Surrogate-model predictions for real and hypothetical materials (not simulated directly).

Task: estimate the ML-r2SCAN shifted to the HSE06 gap result for RaMgCO3F2 (P63/m).
Answer: estimated absorption edge offset above E_g 0.438 eV

Q: What does ML-r2SCAN+rVV10 shifted to the HSE06 gap give for Mg2GeI6 (P-31m)?
A: The estimated absorption edge offset above E_g is 0.129 eV.

Task: estimate the ML-r2SCAN shifted to the HSE06 gap result for LaAgOS (Pcca).
Answer: estimated absorption edge offset above E_g 0.163 eV

Q: What does ML-r2SCAN+U shifted to the HSE06 gap give for Mo2La5O12 (C2/m)?
A: The estimated absorption edge offset above E_g is 0.219 eV.

Task: estimate the ML-r2SCAN shifted to the HSE06 gap result for SmGdCu2O2S2 (P4mm) (remark: 4f levels left out).
Answer: estimated absorption edge offset above E_g 0.060 eV

Task: estimate the ML-r2SCAN shifted to the HSE06 gap result for K2RhAgH6 (P-3m1).
Answer: estimated absorption edge offset above E_g 0.270 eV

Q: What does ML-r2SCAN+rVV10 shifted to the HSE06 gap give for Na2CsTeCl (Cmcm)?
A: The estimated absorption edge offset above E_g is 0.182 eV.

Q: What does ML-r2SCAN shifted to the HSE06 gap give for Ta2Ca3O8 (C2/c)?
A: The estimated absorption edge offset above E_g is 0.126 eV.